Output of a DFT surrogate for known or invented materials (not simulated directly)

formula & space group & functional & remark & result \\
\hline
K₁₄Sc₄O₁₃ & P2₁/c & ML-r2SCAN & - & mean electron effective mass 0.57 m_e \\
Rh (001)–PbF₂ (111) interface & - & ML-r2SCAN+rVV10 with HSE06 band edges & - & electron barrier 2.75 eV \\
Mg₂ZnO₃ & P-3m1 & ML-r2SCAN0 & - & electronic permittivity 3.22 \\
BeTe (100)/Ca₃SnO (100) heterointerface & - & ML-r2SCAN+rVV10 with HSE06 band edges & - & valence offset (film less substrate) -1.74 eV \\
K8Mg9Zn3Ge4P16 & C2/c & ML-r2SCAN+rVV10 & - & estimated band gap 1.19 eV \\
Zn₀.₈₁₂₅Mg₀.₁₈₇₅Se–Al₀.₈₁₂₅Ga₀.₁₈₇₅P heterointerface, strained to Ge (110) & - & ML-HSE06+SOC & this method failed a lab check & hole barrier from the first layer into the second -0.38 eV \\
Tl₂KFeF₆ & I4/mmm & ML-GW (G₀W₀@r2SCAN) & - & estimated band gap 5.16 eV \\
ZnTe (110) contacted by Pt₃Te₄ (0001) & - & ML-r2SCAN+rVV10 with HSE06 band edges & this method failed a lab check & electron barrier 1.40 eV \\